Values estimated by a neural network for materials that may not exist

[ML-DFT-r2SCAN] tetragonal Ca4Zr3Sc3Ge6 (space group P-42_1c, No. 114), (212) surface plane: workfunction = 3.25 eV
[ML-DFT-r2SCAN] orthorhombic Fe3Si2P2 (space group Cmcm, No. 63), (010) surface plane: workfunction = 4.93 eV
[ML-r2SCAN+rVV10] Fddd Sc2S3(001) on P63/mmc InGaO3(0001) (remark: this method failed a lab check): interfacial work of separation = 1.20 J m⁻²
[ML-r2SCAN+rVV10] KRbF2 (space group P63/mmc): formation energy = -2.93 eV/atom
[ML-DFT-r2SCAN] monoclinic KNaCuP (space group P2_1/m, No. 11), (100) surface plane: γ_surf = 0.29 J m⁻²
[an ML model of the study of adsorption in HSE06 (starting from r2SCAN+rVV10's structures)] hexagonal Ba2Pd (space group P6_3/mmc, No. 194), (0001) surface plane: E_ad of O using HSE06 = -1.82 eV
[ML-r2SCAN+rVV10 with HSE06 band edges] Ti3Al(0001) [P6_3/mmc]/MgI2(0001) [P-3m1] contact (remark: this method failed a lab check): barrier height Φ_Bn = 0.69 eV
[ML-r2SCAN+rVV10] triclinic C19H14N4OS (space group P-1, No. 2): hole effective mass m_h* = 8.9 m_e